Output of a DFT surrogate for materials that may not exist (not calculations):

ML-r2SCAN+rVV10 predicts that amorphous 50.5Ga2O3·40P2O5·9.5TiO2 (remark: a learned potential made the glass) has a formation energy of -2.30 eV/atom. ML-r2SCAN+rVV10 predicts that Mg6Sb2Te3 [I-4m2] has a mh* of 0.80 m0. ML-r2SCAN+rVV10 with HSE06 band edges predicts that a film of Au(001) on Li3PO4(110) (lithiophosphate structure) has a Schottky barrier Φn of 5.23 eV. ML-HSE06 gives YCdAsO [P4/nmm] a formation enthalpy of -1.87 eV/atom. ML-r2SCAN predicts that Ba8Na8O19 [P1] has a bulk modulus B of 58 GPa. ML-LDA gives the (01-12) surface of PAs [R3m] a γ_surf of 0.48 J/m2. ML-r2SCAN+rVV10 predicts that the (100) surface of Li2In5As3Te4 [Cmc21] has a VBM depth below vacuum of 5.31 eV. ML-r2SCAN predicts that CuMo on amorphous ZrO2 with 4.5 O/nm² between them (remark: a learned potential made the glass) has a work of separation W_sep without relaxation of 2.83 J/m2. ML-r2SCAN0 predicts that Sr3CdO4 [Cmmm] has a static dielectric constant of 18.4. ML-r2SCAN gives CsNdTe2 [R-3m] a high-frequency dielectric constant ε∞ (r2SCAN) of 5.89. ML-r2SCAN predicts that Ba3Sr8Ca6Y [Cmmm] has a predicted electronic band gap of 0.00 eV. ML-r2SCAN predicts that Lu3YSc4O12 [P-1] (remark: without LO-TO splitting) has a highest optical phonon frequency at Γ of 663 cm^-1.